OsPt on amorphous Al2O3 / ML-r2SCAN meta-GGA (remark: a learned potential made the glass) / unrelaxed work of adhesion 1.4 J/m^2
largely disordered Hf3Cu gate on Al2O3, with 4.5 interfacial O atoms per nm² / ML-r2SCAN meta-GGA (remark: a learned potential made the glass) / unrelaxed work of adhesion 3.3 J/m^2